We used a machine-learned model to estimate what the named method would give for every value below; these are not calculations or measurements. Some random noise has been added.

For the segregation energy (energy change on moving the dopant from inside the semiconductor to its most stable interface site) for a single sulfur atom replacing Si at the interface of Nb$_2$Se$_3$ on Si (110) (remark: an idealized interface), the ML-r²SCAN value is -3.0 eV.
Applied to Hf$_5$Ge$_3$ (Mn5Si3 type) on SiGe (001) with one zinc atom in an interstitial position at the interface (remark: an idealized interface), ML-r²SCAN gives the best-site segregation energy (interface minus semiconductor interior) as about -2.15 eV.
For a single aluminum interstitial at the buried interface of Zr$_5$Ge$_3$-covered Ge (110) (remark: an idealized interface), the segregation energy (best interface site versus semiconductor bulk, negative values favour pile-up) expected from ML-r²SCAN is -2.3 eV.
This section concerns a single tantalum interstitial at the interface of Si (110) with an overlayer of WGe$_2$ (MoSi2 type) (remark: an idealized interface), whose segregation energy (final minus initial energy as the dopant leaves the semiconductor interior for the best interface site) in ML-r²SCAN is about -1.7 eV.
This section concerns the Sr (fcc)/Si (001) interface with antimony on the Si sublattice (remark: an idealized interface), whose interface segregation energy (lowest-energy interface site minus semiconductor bulk site) in ML-r²SCAN is -1.5 eV.
The segregation energy obtained with ML-r²SCAN for the carbon-on-Si substitution located at the Si (110)/ScRh$_3$ (relaxed from COD 2310176) boundary (remark: an idealized interface) is -0.7 eV.
ML-r²SCAN puts the best-site segregation energy for Mg on SiGe (001) with zinc at a site normally held by Si at the interface (remark: an idealized interface) at -2.0 eV.
For substitutional antimony at the Si (110) face beneath a layer of Pb (remark: an idealized interface), the segregation energy (energy change on moving the dopant from inside the semiconductor to its most stable interface site) at the ML-r²SCAN level of theory is about -1.3 eV.
Entry for the arsenic-on-Si substitution at the interface of Si (111) with an overlayer of Ru (remark: an idealized interface): ML-r²SCAN segregation energy (energy change on moving the dopant from inside the semiconductor to its most stable interface site) = -0.10 eV.
With the ML-r²SCAN functional, the best-site segregation energy for an extra vanadium atom between lattice sites at the interface between W and Si (111) (remark: an idealized interface) works out to -2.2 eV.
[ML-r²SCAN] The bulk-to-interface segregation energy for the chromium interstitial in the interfacial region of Au$_3$Zn/Si (111) (remark: an idealized interface) is -0.7 eV.
The interfacial dopant segregation energy for an interface between La and Si (001) containing an extra ruthenium atom between lattice sites (remark: an idealized interface), according to ML-r²SCAN, is -1.9 eV.
The ML-r²SCAN prediction for the dopant segregation energy of the tantalum interstitial at the interface of Pb (fcc) on Si (001) (remark: an idealized interface) is about -0.87 eV.
Here the segregation energy for tantalum at an interstitial site at the interface of amorphous Y$_{0.8}$Sr$_{0.2}$O$_{1.4}$ on Si (001) (remark: an idealized interface; a learned potential made the glass) is given by ML-r²SCAN as about -0.2 eV.
For the segregation energy per dopant atom for a single indium atom replacing Si at the Y$_3$Au$_2$/Si (001) interface (remark: an idealized interface), the ML-r²SCAN value is -1.87 eV.
Next is the Pt$_3$In (relaxed from COD 9009698)/Si (001) heterointerface hosting a substitutional aluminum atom (remark: an idealized interface), where ML-r²SCAN puts the solute segregation energy (energy with the dopant at its preferred interface site less that with it in the semiconductor) at -1.94 eV.
